All results below come from a machine-learned surrogate that estimates what the named method would give; none is a calculation or measurement. Some random noise has been added.

Result for an overlayer of Nb(110) on Ta-terminated Ta₂B(001) with 1.2e15 atoms/cm² of aluminum at the buried interface (remark: not checked against measurements), ML-DFT-r2SCAN level, relaxed work of separation: 3.78 J/m^2.
Checked the ML-DFT-r2SCAN work of separation for an interface holding an amount of sulfur equivalent to 0.20 ML between Re(0001) and Mo₂N(001) (remark: not checked against measurements) and got 2.1 J/m^2.
The film-substrate work of separation (including relaxation, with the impurity remaining on the surface where it is more stable) that ML-r2SCAN+rVV10 assigns to the interface between TiAl(101) and tetragonal zirconia-type HfO₂(001) containing 7.9 atoms/nm² of boron (remark: this method failed a lab check: a work of adhesion's change between two substrates) is 1.60 J/m^2.
ML-DFT-r2SCAN | the interface between In(101) and MoB₂(10-14) containing 13.9 nitrogen atoms per square nanometre (remark: not checked against measurements) | relaxed film-substrate work of separation | 1.0 J/m^2
Note on Sn(100) on ZrSiO₄(101) with a sheet density of 7.4e14 oxygen atoms per cm² between them (remark: this method failed a lab check: a work of adhesion's change between two substrates): interfacial work of separation (both surfaces relaxed, impurity retained by the one that binds it more strongly) with ML-r2SCAN+rVV10 is 1.4 J/m^2.
ML-DFT-r2SCAN relaxed film-substrate work of separation for the Al(111)/MgB-terminated MgB₂(10-14) interface with 3.9e14 carbon atoms per square centimetre (remark: not checked against measurements): 1.95 J/m^2.
Within the ML-DFT-r2SCAN approximation, the relaxed work of adhesion for an interface holding chlorine at an areal density of 11.4 nm^-2 between Pt(001) and ZrSiO₄(100) (remark: not checked against measurements) takes the value about 0.19 J/m^2.
At the ML-r2SCAN+rVV10 level, the impurity-modified work of separation for β-gallia-type Ga₂O₃(100) coated with Pt(111), with 0.19 ML of oxygen at the boundary (remark: this method failed a lab check: a work of adhesion's change between two substrates) is about 0.4 J/m^2.
The ML-r2SCAN+rVV10 functional places the interfacial work of separation for the Ta(110)/ZrN(001) boundary decorated with hydrogen at 0.43 monolayer coverage (remark: this method has passed no lab check, and failed one on pairs that react) at 2.5 J/m^2.
ML-r2SCAN+rVV10 predicts the relaxed separation work for an overlayer of RuAl(110) on YAlO₃(100) with an amount of fluorine equivalent to 2/3 ML at the buried interface (remark: this method failed a lab check: a work of adhesion's change between two substrates) to be about 1.3 J/m^2.
Going by ML-r2SCAN+rVV10, the relaxed separation work for the TiN(001)/polar orthorhombic hafnia-type ZrO₂(210) interface with 7.8e14 carbon atoms per square centimetre (remark: this method failed a lab check: a work of adhesion's change between two substrates) should be 0.87 J/m^2.
If ML-r2SCAN+rVV10 is used for the Au(001)/MgGa₂O₄(001) interface with 10.1 zirconium atoms per square nanometre (remark: this method failed a lab check: a work of adhesion's change between two substrates), the resulting relaxed film-substrate work of separation is about 2.37 J/m^2.
The value we adopt for the ML-DFT-r2SCAN impurity-modified work of separation of Pd(111)/polar orthorhombic hafnia-type HfO₂(210) with boron at a coverage of 3/4 ML between film and substrate (remark: not checked against measurements) is about 1.4 J/m^2.
For a film of Nb(110) on HfSi(210) with 1.0e15 atoms/cm² of fluorine at the interface (remark: not checked against measurements), the work of adhesion (energy per area to part the interface into relaxed surfaces, leaving the impurity where the energy is lower) expected from ML-DFT-r2SCAN is about 0.91 J/m^2.
For the relaxed film-substrate work of separation for an interface holding a sheet density of 1.2e15 boron atoms per cm² between AgMg(110) and W₂B(101) (remark: this method has passed no lab check, and failed one on pairs that react), the ML-r2SCAN+rVV10 value is 2.3 J/m^2.
We report the ML-r2SCAN+rVV10 relaxed work of separation (impurity left on the energetically preferred surface) for Ca(111) deposited over 7.3 atoms/nm² of hydrogen on Sc₂O₃(110) (remark: this method failed a lab check: a work of adhesion's change between two substrates) as 1.4 J/m^2.
For the film-substrate work of separation (including relaxation, with the impurity remaining on the surface where it is more stable) for Ir(111) in contact with Ta₂O₅(111) across an interface containing 6.0e14 chlorine atoms per square centimetre (remark: this method failed a lab check: a work of adhesion's change between two substrates), the ML-r2SCAN+rVV10 value is about 0.4 J/m^2.
